chromium(110) deposited on magnesium oxide (001); ML-r²SCAN+rVV10 (remark: this method failed a lab check); work of separation: 0.92 J/m²
titanium(0001) deposited on calcium carbonate (10−14); ML-r²SCAN+rVV10 (remark: this method failed a lab check); work of separation: 1.53 J/m²
CuAu(101) deposited on dititanium nitride (111); ML-r²SCAN+rVV10 (remark: this method failed a lab check); work of separation: 2.70 J/m²
cadmium(0001) deposited on tantalum monoboride (101); ML-r²SCAN+rVV10 (remark: this method failed a lab check); work of separation: 2.06 J/m²
sodium(110) deposited on dititanium nitride (111); ML-r²SCAN+rVV10 (remark: this method failed a lab check); work of separation: 0.93 J/m²
titanium aluminide (101) deposited on tungsten monoboride (110); ML-r²SCAN+rVV10 (remark: this method failed a lab check); work of separation: 3.95 J/m²
gold(001) deposited on Ti-ended Ti2AlC(0001); ML-r²SCAN+rVV10 (remark: this method failed a lab check); work of separation: 4.57 J/m²
potassium(110) deposited on ruthenium diboride (210); ML-r²SCAN+rVV10 (remark: this method failed a lab check); work of separation: 1.48 J/m²
titanium nitride (001) deposited on palladium silicide (10−11); ML-r²SCAN+rVV10 (remark: this method failed a lab check); work of separation: 1.68 J/m²
Pt(001) on V-ended VB2(0001) (aluminium diboride structure); ML-r²SCAN+rVV10 (remark: this method failed a lab check); work of separation: 6.11 J/m²
cobalt(0001) deposited on PtCoO2(01−12); ML-r²SCAN+rVV10 (remark: this method failed a lab check); work of separation: 2.72 J/m²
cobalt aluminide (110) deposited on strontium fluoride (110); ML-r²SCAN+rVV10 (remark: this method failed a lab check); work of separation: 0.48 J/m²